Output of a DFT surrogate for materials that may not exist.

Compound  Symmetry  Method  Remark  Result
H₁₂C₁₃IClO₅ (203)  #19  ML-r²SCAN+U+rVV10  -  γ_surf 0.15 J m⁻²
amorphous Si₂₇As₃₀Se₄₃ (at.%)  -  ML-r²SCAN+D3  a learned potential made the glass  predicted gap without tail states 1.93 eV
Ba6Co2ON6  R-3  ML-GW (G0W0 from HSE06)  -  predicted Eg 1.39 eV
Be on AlGaSb2(001)  -  ML-r²SCAN  -  specific interface energy γi 1.53 J m⁻²
P6/mmm YCo5(0001) on F-43m ZnS(110)  -  ML-r²SCAN+rVV10  this method failed a lab check  ideal work of separation 1.95 J m⁻²
amorphous Ta₁₀Si₁₄B₇₆ (at.%)  -  ML-r²SCAN  a learned potential made the glass  formation energy E_f 0.04 eV/atom
Ca3AgMg12  Pmm2  ML-r²SCAN  -  shear modulus G 17.2 GPa
Y(101̄0)/monolayer ZrS₃ junction  -  ML-r²SCAN+rVV10 with HSE06 band edges  this method failed a lab check  Schottky barrier Φn -0.04 eV
YCoTeO₆  #182  ML-r²SCAN, quasi-harmonic to first order  -  αV/3 at 300 K (r2SCAN) 4.5 ppm/K
β-Ga₂O₃–β-(AlₓIn₁₋ₓ)₂O₃ (x = 0.75) heterointerface, strained to β-Al₁.₅Ga₀.₅O₃ (2̄01)  -  an ML model of a dielectric-dependent hybrid + spin-orbit coupling  this method failed a lab check  electron barrier from β-Ga₂O₃ into β-Al₁.₅In₀.₅O₃ 0.92 eV
CsGdMnSe₃  #63  ML-r²SCAN+rVV10  -  hole mass 2.97 m_0
TiSe₂/monolayer ZrSe₂ junction  -  ML-r²SCAN+rVV10 with HSE06 band edges  this method failed a lab check  Schottky barrier Φn 0.54 eV